The ML-estimated lattice component of the thermal conductivity shown by ordered Al0.5In0.5Sb is 11.7 W/(m K). The room-temperature ML-estimated lattice thermal conductivity κ_L for Li4Nd9Se9 is approximately 4.98 W/mK.